A fitted model's guesses for known or invented materials (not simulated directly)

Formula, Method, n-SBH [eV]
TiAl(101) on Ga2O3(100) (β-gallia structure), ML-r²SCAN+rVV10 with HSE06 band edges, 0.1
interface between CuPd (110) and BeO (11−20), ML-r²SCAN+rVV10 with HSE06 band edges, 5.5
interface between Sn (100) and LaScO3 (010), ML-r²SCAN+rVV10 with HSE06 band edges, 2.8
interface between Cd (0001) and MgF2 (100), ML-r²SCAN+rVV10 with HSE06 band edges, 1.9
In(101) on Zr-ended SrZrO3(101) (orthorhombic perovskite structure), ML-r²SCAN+rVV10 with HSE06 band edges, 1.6
interface between AgMg (110) and ZnGa2O4 (001), ML-r²SCAN+rVV10 with HSE06 band edges, 0.4
Os(0001) on CaSnO3(001) (orthorhombic perovskite structure), ML-r²SCAN+rVV10 with HSE06 band edges, 0.9
interface between RuAl (110) and zinc blende-structured SiC (110), ML-r²SCAN+rVV10 with HSE06 band edges, 0.7
interface between Tl (0001) and LaAlO3 (11−20), ML-r²SCAN+rVV10 with HSE06 band edges, 1.3
interface between Tl (0001) and ZrO2-terminated BaZrO3 (001), ML-r²SCAN+rVV10 with HSE06 band edges, 1.5
Zn(0001) on LiF(001) (rock salt structure), ML-r²SCAN+rVV10 with HSE06 band edges, 5.9
interface between CuPd (110) and MgF2 (100), ML-r²SCAN+rVV10 with HSE06 band edges, 3.0
interface between Na (110) and SrF2 (111), ML-r²SCAN+rVV10 with HSE06 band edges, 1.6
interface between Pd (001) and MgTiO3 (0001), ML-r²SCAN+rVV10 with HSE06 band edges, 2.5
Pt(001) on Y2SiO5(001) (X2 oxyorthosilicate structure), ML-r²SCAN+rVV10 with HSE06 band edges, 4.1
interface between Fe (110) and SnO2-terminated BaSnO3 (001), ML-r²SCAN+rVV10 with HSE06 band edges, -0.4
interface between Al3Sc (111) and brookite-structured TiO2 (001), ML-r²SCAN+rVV10 with HSE06 band edges, 0.3
interface between Cu (001) and LiF (110), ML-r²SCAN+rVV10 with HSE06 band edges, 5.9
interface between Bi (0001) and ThO2 (111), ML-r²SCAN+rVV10 with HSE06 band edges, 3.1
interface between Ir (001) and bixbyite-structured In2O3 (110), ML-r²SCAN+rVV10 with HSE06 band edges, 0.0
interface between Fe (110) and Bi2O3 (−101), ML-r²SCAN+rVV10 with HSE06 band edges, 1.3
Ni(111) on LiTaO3(10−10) (lithium niobate structure), ML-r²SCAN+rVV10 with HSE06 band edges, 1.6
interface between Co (0001) and GaN (11−20), ML-r²SCAN+rVV10 with HSE06 band edges, 1.2
interface between Bi (0001) and Zr-terminated SrZrO3 (101), ML-r²SCAN+rVV10 with HSE06 band edges, 2.6